- I-42d AgAlS2(101) on Pm-3m LaAlO3(110), fit 2: ML-r²SCAN+rVV10 with HSE06 band edges valence offset (film less substrate) 2.14 eV
- P21/c As2S3(010) on P-3m1 SnSe2(0001), fit 2: ML-r²SCAN+rVV10 with HSE06 band edges valence offset (film less substrate) 0.11 eV